Machine-learning estimates, not calculations

crystal & method & work of separation [J/m²] \\
\hline
cubic Ta$_{3}$Al$_{2}$C(110) on a tetragonal Ti$_{5}$Se$_{4}$(100) substrate & surrogate r2SCAN+rVV10 & 1.6 \\